Machine-learning estimates, not calculations

estimated r2SCAN gives O on Si moving with a neighbouring V_Si, q = +2 in 4H-SiC an energy barrier for diffusion (excluding formation) of 7.21 eV.